Estimated by a model fitted to DFT

formula	theory	interface separation energy [J m⁻²]
Pm-3m HoTl(110) on R-3m Sb(0001)	ML-predicted r2SCAN+rVV10	1.17
I41/amd Sn(110) on Cmcm ZrTe5(010)	ML-predicted r2SCAN+rVV10	0.36